Machine-learned estimates follow: all values approximate what the named method would give, and none is a calculation or measurement. Some random noise has been added.

[surrogate HSE06] The pair binding strength (energy by which the neutral pair lies below its separate neutral constituents) for one Pt atom in an interstitial position directly beside the V_O defect in SnO (P4/nmm) is about 2.1 eV.
Surrogate HSE06 | a complex of a single Si atom replacing Se and one Pt atom in place of a host W atom at nearest-neighbour separation in monolayer WSe2 (remark: all defects neutral) | defect-defect binding energy | 1.36 eV
Here the pairing energy (isolated neutral defects minus neutral pair, positive if bound) for the Ti-on-Ga substitution next to an empty P lattice site in zinc-blende GaP is given by surrogate HSE06 as 1.2 eV.
Question: For a defect pair in orthorhombic Si2N2O with an empty N lattice site next to substitutional Sr on the N site, what is the complex binding energy (sum of the two neutral formation energies minus that of the neutral pair) in surrogate HSE06? Answer: about 1.4 eV.
Result for an interstitial Mo atom directly beside La at a site normally held by Ge in quartz-type GeO2, surrogate HSE06 level, neutral-pair binding energy (positive when the pair is more stable than its separate neutral parts): 6.1 eV.
Going by surrogate HSE06, the binding energy (neutral pair relative to its separate neutral parts, positive if bound) for a vacant Zr site adjacent to the Cu-on-Zr substitution in ZrO2 should be 0.57 eV.
If you need the pair binding energy (energy of the isolated neutral defects minus that of the neutral pair) for litharge-type SnO with one Sc atom in an interstitial position sitting right next to La on the Sn sublattice, surrogate HSE06 gives 0.62 eV.
The entry for SnO2 (P42/mnm) with the vanadium interstitial sitting right next to Li substituting for Sn records the surrogate HSE06 defect binding energy (pair and separate parts all uncharged, positive means bound) as about 9.1 eV.
The surrogate HSE06 data give the association energy (energy released on pairing, with all species neutral) for one Cd atom in place of a host Ga atom immediately neighbouring an extra Zr atom between lattice sites in GaAs as 1.4 eV.
System: Si3N4 containing H on the N sublattice and Sn on the Si sublattice as nearest neighbours; functional: surrogate HSE06; defect-pair binding energy (all species neutral, positive for attraction): 1.5 eV.
Based on surrogate HSE06, the pair binding energy for MgO with O at an interstitial site sitting right next to C at a site normally held by O (remark: all defects neutral) is estimated at 2.97 eV.
In the case of the Zn interstitial and the vanadium-on-Ga substitution side by side in InGaAs2, the binding energy (separated minus paired, all defects neutral) from surrogate HSE06 is about 0.9 eV.
Estimated defect-defect binding energy for one C atom in place of a host W atom paired with a single B adatom at nearest-neighbour distance in monolayer WS2 (remark: all defects neutral) (surrogate HSE06): 5.4 eV.
For a defect pair in Si3N4 with Te on the N sublattice next to one Mn atom in an interstitial position, we find the surrogate HSE06 pair dissociation energy (energy needed to split the neutral pair into isolated neutral defects) to be about -0.20 eV.
In the surrogate HSE06 description of the 1NN complex of a vacancy left by a missing Si atom with Bi occupying one Zr site in ZrSiO4 (remark: all defects neutral), the pairwise binding energy is 4.02 eV.
The pair binding energy for the nearest-neighbour configuration of a single Pd atom replacing Al and substitutional La on the Al site in AlN (remark: all defects neutral), according to surrogate HSE06, is about 1.1 eV.
For reference, the surrogate HSE06 complex binding energy (sum of the two neutral formation energies minus that of the neutral pair) for B at a site normally held by Te and B at a site normally held by Te side by side in monolayer MoTe2 is about 0.5 eV.
